crystal & space group & case & method & remark & charge-state transition level (+1/0) referenced to the VBM [eV] \\
\hline
orthorhombic As$_{4}$Ba$_{2}$Sr & Fdd2 & carbon dopant on an arsenic site & ML-r2SCAN+rVV10 with HSE06 band edges & further charges may be stable & 0.67 \\
Cu16FeMo7O32 & P1 & O on Fe's site & ML-HSE06 & further charges may be stable & 0.25 \\
cubic strontium monotelluride & Fm$\bar{3}$m & phosphorus dopant on a tellurium site & ML-HSE06 & further charges may be stable & 0.20 \\
orthorhombic AlC$_{2}$Sb & Pmc2$_{1}$ & cobalt dopant on an aluminum site & ML-DD-RSH-CAM & further charges may be stable & 0.31 \\
monoclinic MgO$_{10}$P$_{2}$Ti$_{2}$ & P2$_{1}$/c & niobium dopant on a titanium site & ML-r2SCAN with HSE06 band edges & further charges may be stable & 3.91 \\
cubic O$_{6}$SbScSr$_{2}$ & Fm$\bar{3}$m & neodymium dopant on a strontium site & ML-HSE06 & further charges may be stable; 4f levels left out & 4.95 \\
tetragonal MgSe$_{2}$Zn & I$\bar{4}$2d & beryllium dopant on a zinc site & ML-r2SCAN+rVV10 with HSE06 band edges & further charges may be stable & 0.01 \\
SrCuSbOSe2 & P21/m & C on O's site & ML-r2SCAN with HSE06 band edges & further charges may be stable & 0.41 \\
CaSc2TiO6 & R3 & N on O's site & ML-r2SCAN with HSE06 band edges & further charges may be stable & 1.89 \\
monoclinic AsGeMgP & Cc & missing arsenic atom & ML-r2SCAN with HSE06 band edges & further charges may be stable & 0.46 \\
monoclinic Bi$_{3}$InSe$_{8}$Sn$_{2}$ & C2/m & hydrogen interstitial defect & ML-HSE06 & further charges may be stable & 0.65 \\
hexagonal O$_{7}$Rb$_{3}$ScSi$_{2}$ & P6$_{3}$/mmc & silicon-on-scandium antisite defect & ML-r2SCAN with HSE06 band edges & further charges may be stable & 4.37 \\
tetragonal lanthanum gallium oxide & P4/mbm & gallium-on-lanthanum antisite defect & ML-HSE06 & further charges may be stable & 0.63 \\
monoclinic CdMg$_{2}$Se$_{3}$ & Cc & interstitial magnesium & ML-HSE06 & further charges may be stable & 2.81 \\
cubic AlAsGaN & F$\bar{4}$3m & missing nitrogen atom & ML-HSE06 & further charges may be stable & 1.03 \\
monoclinic lanthanum diselenide & P2$_{1}$/c & chlorine dopant on a selenium site & ML-r2SCAN+rVV10 with HSE06 band edges & further charges may be stable & 0.65 \\
tetragonal GaLiSe$_{4}$Zn$_{2}$ & I$\bar{4}$2m & zinc-on-gallium antisite defect & ML-HSE06 & further charges may be stable & 0.13 \\
Ba3GaN3 & P63/m & N vacancy & ML-DD-RSH-CAM & further charges may be stable & 1.32 \\
ScAlCO & P63mc & Ge on Al's site & ML-HSE06 & further charges may be stable & 2.19 \\
orthorhombic platinum(IV) fluoride & Fdd2 & hydrogen interstitial defect & ML-r2SCAN with HSE06 band edges & further charges may be stable & 1.66 \\
orthorhombic dicalcium silicide & Pnma & interstitial silicon & ML-r2SCAN with HSE06 band edges & further charges may be stable & 0.36 \\
monoclinic Ba$_{3}$F$_{3}$N & P2$_{1}$/m & gallium dopant on a nitrogen site & ML-r2SCAN with HSE06 band edges & further charges may be stable & 1.32 \\
tetragonal GeS$_{8}$Se$_{4}$Si$_{3}$Sn$_{2}$ & I$\bar{4}$ & hydrogen interstitial defect & ML-r2SCAN+rVV10 with HSE06 band edges & further charges may be stable & 1.79 \\
cubic InIrMgZr & F$\bar{4}$3m & hydrogen interstitial defect & ML-r2SCAN with HSE06 band edges & further charges may be stable & 1.10 \\
K2AuAsS4 & No. 11 & S vacancy & ML-r2SCAN+rVV10 with HSE06 band edges & further charges may be stable & 0.10 \\
triclinic Au$_{2}$K$_{2}$PbS$_{4}$ & P$\bar{1}$ & gold-on-potassium antisite defect & ML-r2SCAN+rVV10 with HSE06 band edges & further charges may be stable & 0.29 \\
cubic BeCd$_{3}$Se$_{4}$ & P$\bar{4}$3m & iodine dopant on a selenium site & ML-HSE06 & further charges may be stable & 2.09 \\
rhombohedral lithium antimony hexafluoride & R$\bar{3}$ & carbon dopant on an antimony site & ML-DD-RSH-CAM & further charges may be stable & 4.37 \\
monoclinic barium dioxide & C2/c & chlorine dopant on an oxygen site & ML-r2SCAN with HSE06 band edges & further charges may be stable & 1.48 \\
orthorhombic strontium lutetium oxide & Pnma & nitrogen dopant on an oxygen site & ML-HSE06 & further charges may be stable & 1.05 \\
monoclinic At$_{3}$Hg$_{8}$IO$_{4}$ & C2/c & interstitial iodine & ML-r2SCAN with HSE06 band edges & further charges may be stable & 0.81 \\
monoclinic CaGa$_{2}$P$_{2}$ & P2/m & missing phosphorus atom & ML-HSE06 & further charges may be stable & 0.35 \\